ML-r²SCAN predicts that Ni2Cu4Zn6Mg3As3 in P4/nmm, #129 has an interband ε2 (3 eV) of 16.5.

ML-r²SCAN predicts that PaPu3Ca3SrO16 in C2/m, #12 has a distance to the next conduction band of its spin of 0.06 eV.

ML-r²SCAN+rVV10 gives NaLaSrS3 in Pnma, #62 an elastic constant (C12) of 30 GPa.

ML-r²SCAN predicts that ZnAu3Co4 in Immm, #71 has a least unscreened plasma energy over polarisations of 4.95 eV.